Machine-learning estimates, not calculations

| formula | symmetry | system | functional | remark | result |
|---|---|---|---|---|---|
| corundum aluminum oxide | R-3c, no. 167 | diffusion of Al-site Re via Al vacancies, doubly negative | estimated HSE | - | migration barrier 3.01 eV |
| monoclinic hafnia | - | (O_i–P_Hf) defect complex | ML-predicted HSE | shallow levels aren't counted | transition level above valence band (+2/+1) 0.9 eV |
| 4H-silicon carbide | P6_3mc, no. 186 | (v_C–Mo_C) defect complex | ML-estimated HSE | - | binding energy (positive if they attract) (Mo_C(+1) + v_C(+1) → Mo_C–v_C(+2)) 1.7 eV |
| monoclinic ZrO2 | P21/c | Be on Zr's site next to C on Zr's site | estimated HSE | shallow levels aren't counted | transition level below conduction band (+3/+2) 4.77 eV |
| wurtzite aluminum nitride | - | (N_i–Fe_Al) defect complex | surrogate HSE | - | binding energy (positive if they attract) (Fe_Al(-1) + N_i(-1) → Fe_Al–N_i(-2)) 0.29 eV |
| diamond cubic silicon | - | (Ge_Si–As_Si) defect complex | estimated HSE | - | binding energy (positive if they attract) (between neutral defects) -0.01 eV |
| HZO | Pc, no. 7 | (v_Hf–Ge_Hf) defect complex, alloy with ordered site occupancy | ML-estimated HSE | - | binding energy (positive if they attract) (Fermi level at the conduction band's bottom) -0.68 eV |
| cubic Sc2O3 | Ia-3 | P on O's site next to interstitial Cu | surrogate HSE | shallow levels aren't counted | transition level above valence band (+1/0) 2.58 eV |